Q: What does ML-DFT (r2SCAN) give for Sr6MgHg2Bi8Pd5 (P21/c)?
A: The reflectance at 550 nm is 43.5 %.

Q: What does ML-DFT (r2SCAN) give for La₂Ta₃ZnTl₄ (P4̄m2, #115)?
A: The interband ε_2 at 1.5 eV is 25.9.